A fitted model's guesses for materials that may not exist (not simulated directly)

Within ML-r2SCAN meta-GGA, Tm7Al9In7Ir (space group No. 1) is found to have an electron-phonon resistivity at 300 K of 33.8 μΩ cm. Within ML-r2SCAN+rVV10, amorphous B51Si22P16K11 oxide (remark: a learned potential made the glass) is found to have an energy of formation ΔEf of -2.58 eV atom⁻¹. Within ML-r2SCAN meta-GGA, the (112) surface of Au3Co5 (space group P4/mmm) is found to have an E_surf of 1.46 J m⁻². SnSbTe2At (space group No. 150) was studied in ML-r2SCAN+rVV10, where its predicted band gap Eg equals 0.52 eV. Ru(0001) on CaMoO4(112) (scheelite structure) was studied in ML-r2SCAN+rVV10 (remark: this method failed a lab check), where its ideal work of separation equals 1.07 J m⁻². Ti4H5N3O5 (space group No. 2) was studied in ML-r2SCAN+rVV10, where its conduction-band effective mass equals 3.9 m0. the rhombohedral MgAl2Se4(0001)/hexagonal CaP(10-10) interface was studied in ML-r2SCAN+rVV10 with HSE06 band edges, where its valence band step from CaP to MgAl2Se4 equals -1.70 eV. a-(Al2O3)0.422(Sc2O3)0.302(SiO2)0.276 was studied in ML-r2SCAN meta-GGA (remark: a learned potential made the glass), where its per-atom formation energy equals -3.29 eV atom⁻¹. Sn(100) on YOF(0001) (rhombohedral oxyfluoride structure) was studied in ML-r2SCAN+rVV10 (remark: this method failed a lab check), where its ideal work of separation equals 0.31 J m⁻². the ZnxMg1−xSe (x = 0.1875)/GaAs1−xSbx (x = 0.5625) heterojunction on a (001) InP substrate was studied in ML-HSE06 with spin–orbit coupling (remark: this method failed a lab check), where its conduction band step from Zn0.1875Mg0.8125Se to GaAs0.4375Sb0.5625 equals -0.35 eV. the Si1−xSnx (x = 0.03125)/Si1−xGex (x = 0.0625) heterojunction on a (001) Si0.78125Ge0.21875 substrate was studied in ML-HSE06 with spin–orbit coupling (remark: this method failed a lab check), where its valence band step from Si0.9375Ge0.0625 to Si0.96875Sn0.03125 equals 0.01 eV. Within ML-r2SCAN meta-GGA, SiO2/HfO2 (amorphous, oxide dipole layer with P/Ti = 75/25) (remark: a learned potential made the glass; this method failed a lab check; the HfO2 is largely crystalline) is found to have a ΔVT of -0.424 V. Within ML-r2SCAN meta-GGA, Se at infinite dilution in iron (space group No. 225) is found to have an enthalpy of solution from the pure element of 0.97 eV. Within ML-r2SCAN meta-GGA, amorphous HfSiO4 with a Hf3Ni metal gate, with 7 O/nm² at the interface (remark: a learned potential made the glass; this method failed a lab check) is found to have an effective metal work function of 3.85 eV. the fluorite CaF2(110)/cubic BeSe(110) interface was studied in ML-r2SCAN+rVV10 with HSE06 band edges, where its valence band step from BeSe to CaF2 equals -5.18 eV. A neutral O monovacancy (V(O)) in SrMn3CdO8 (space group No. 1) (oxygen chemical potential at its upper limit) was studied in ML-r2SCAN+U, where its defect formation enthalpy ΔHf equals 2.34 eV. Within ML-r2SCAN meta-GGA, CaPdTa2O8 (space group No. 147) is found to have a conduction-band effective mass of 5.2 m0. K4RaU3O12 (space group No. 166) was studied in ML-HSE06 hybrid DFT, where its predicted band gap Eg equals 3.82 eV. RbV5S8 (space group Cm) was studied in ML-r2SCAN meta-GGA, where its compression modulus equals 64 GPa. amorphous Zr54Hf32Y14 oxide was studied in ML-r2SCAN+rVV10 (remark: a learned potential made the glass), where its energy of formation ΔEf equals -3.73 eV atom⁻¹. a-(Al2O3)0.402(Y2O3)0.238(SiO2)0.361 was studied in ML-r2SCAN+rVV10 (remark: a learned potential made the glass), where its energy of formation ΔEf equals -3.36 eV atom⁻¹. Within ML-r2SCAN+rVV10, the (001) face of Ca2Y3O2Pa2H (space group No. 139) is found to have an E_surf of 0.84 J m⁻². Y2Si3TeAs2O15 (space group No. 8) was studied in ML-r2SCAN meta-GGA (remark: without LO-TO splitting), where its top zone-centre optical mode equals 1100 1/cm. Within ML-r2SCAN+rVV10, fcc Au(111) on top of tetragonal Hf5Te4(110) (remark: this method failed a lab check) is found to have an ideal work of separation of 1.51 J m⁻². Within ML-HSE06 hybrid DFT, BaLa2Cu3O7 (space group No. 139) is found to have an ion-clamped dielectric constant of 5.22. Within ML-r2SCAN+rVV10, Na4WSe4S (space group No. 14) (temperature: 300) is found to have a r2SCAN-BTE orientationally averaged lattice thermal conductivity at 300 K in the isotopically pure limit of 0.53 W/(m K). Within ML-r2SCAN meta-GGA, the (110) face of KZnAs (space group No. 216) is found to have a VBM depth below vacuum of 2.99 eV. CaP3NOF18 (space group No. 143) was studied in ML-r2SCAN+rVV10, where its hole effective mass mh* equals 48 m0. ScMgFeS4 (space group No. 147) was studied in ML-r2SCAN meta-GGA, where its conduction-band effective mass equals 5.2 m0. Within an ML model of a dielectric-dependent hybrid with spin–orbit coupling, Ba0.5Sr0.5ZrO3/Sr0.5Pb0.5HfO3 on PbHfO3(001) (remark: this method failed a lab check) is found to have a conduction band step from Ba0.5Sr0.5ZrO3 to Sr0.5Pb0.5HfO3 of -0.06 eV. Within ML-r2SCAN meta-GGA, a RuGa contact to Si(001), with segregated Er is found to have an interface energy per unit area of -0.44 J m⁻². amorphous Be0.5Tb0.5O1.71N0.19 on 4H-SiC was studied in ML-r2SCAN with hybrid band edges (remark: a learned potential made the glass; this method failed a lab check; 4f levels left out), where its conduction band offset (Be0.5Tb0.5O1.71N0.19 minus 4H-SiC) equals 0.62 eV.